Estimates, from a fitted model

For each compound: ML-estimated dielectric constant; ML-estimated forbidden gap [eV]; ML-estimated bulk modulus K [GPa]; ML-estimated melting temperature [K]; ML-estimated thermal conductivity [W/(m K)]
La₇O₁₅Sc₃, 21 5.48 135 2444 3.47
Sr₁.₆₄Ca₀.₃₆TiO₄, 49 3.64 134 2042 2.19
Al₂O₉Pr₄, 15 5.23 123 2248 3.18
CaO₆SiTe, 9 5.06 121 1695 6.4
Cr₆Mn₂O₂₀Sr₇, 18 1.62 147 2006 2.64
Ca₂.₂₅Sr₀.₇₅FeO₄, 14 2.34 108 1949 3.24
BaHfCr9B3O21, 13 2.67 185 2072 3.26
MnO₆SbTb, 15 2.20 159 1885 4.23
CaMn₀.₃Cu₀.₇C, 15 1.04 78 1410 5.3
HgMgS₂, 10 2.49 54 1268 1.62
BaKO₂Ta, 18 0.92 66 1611 1.61
Br₂CaO₆, 6.8 5.44 30.0 726 1.96
Cl₄Fe₂Lu, 7.6 2.54 29.2 1003 1.29
PbCO₁.₈S₁.₂, 26 3.31 39.5 837 1.11
AlKMo₂O₈, 6.6 4.13 32.7 1231 2.85
Tl0.92Rb0.08CuF3, 11 2.63 46.3 907 1.21
Ba1.8624Sr0.0576Eu0.04Ce0.04PbGe2O7, 15 3.96 70 1557 1.24
Ba₂O₆TaTb, 36 4.36 153 2845 2.81
Mn₂O₆PbSr, 47 1.51 137 1547 1.91
O₃RhY, 14 1.83 195 2025 5.5
AlBa₁₂GdO₃₀Ta₆, 18 4.71 99 2115 1.55
Ca3Eu2I10, 6.4 3.59 16.3 947 0.91
FeGe₂O₇Sr₂, 10 2.85 89 1647 2.11
PbTi₀.₁₇Ge₀.₈₃O₃, 39 3.76 66 1189 1.27